Output of a DFT surrogate

Formula  Space group  System  Theory  Remark  Result
SeO$_{2}$(100) with a Ni(111) overlayer  -  -  ML-r2SCAN+rVV10 with HSE06 band edges  this method failed a lab check  Schottky barrier height for electrons 1.90 eV
amorphous Ge96Ti4 oxide  -  -  ML-DFT (r2SCAN)  a learned potential made the glass  formation energy per atom (ΔE$_{f}$) -2.13 eV per atom
non-crystalline Ge$_{0.41}$Te$_{0.32}$Se$_{0.27}$  -  -  ML-r2SCAN+rVV10  a learned potential made the glass  formation energy per atom (E$_{form}$) -0.04 eV per atom
CaGa4  Cmmm  -  ML-DFT (r2SCAN)  without LO-TO splitting  top zone-centre optical mode 249 cm^-1
SrZr(GaS3)2  R-3  at 300 K  ML-DFT (r2SCAN)  -  lattice thermal conductivity κ$_{l}$ in the absence of isotopic disorder 1.84 W m⁻¹ K⁻¹
VGe$_{12}$ (0001)  No. 176  -  ML-RPBE  -  energy of nitrogen adsorption with the revised Perdew–Burke–Ernzerhof (RPBE) functional 0.32 eV
non-crystalline silicon tantalum titanium oxynitride (Si$_{0.6}$Ta$_{0.3}$Ti$_{0.1}$O$_{1.459}$N$_{0.461}$)  -  -  ML-DFT (r2SCAN)  a learned potential made the glass  formation energy per atom (ΔE$_{f}$) -2.41 eV per atom
ErNiAl$_{2}$ (0 1 0)  No. 63  -  ML-DFT (r2SCAN)  -  E$_{surf}$ 1.55 J m⁻²
SrPd$_{2}$(111) on K$_{2}$MgH$_{4}$(001)  -  -  ML-r2SCAN+rVV10  this method failed a lab check  separation work 0.65 J m⁻²
Y$_{3}$BC$_{2}$O  No. 63  -  ML-DFT (r2SCAN)  -  formation energy from the elements -1.40 eV per atom
EuLu$_{3}$Se$_{4}$O$_{2}$  No. 2  -  ML-vdW-DF-cx  -  predicted band gap 0.00 eV
Mn2CrPtO6  R3  -  ML-hybrid DFT (HSE06)  -  predicted band gap 1.97 eV